Properties predicted by machine learning for materials that may not exist (not first-principles results):

ML-HSE06 run on Rb2Na3Li5Ge5O15 in No. 81 finished: predicted band gap = 5.41 eV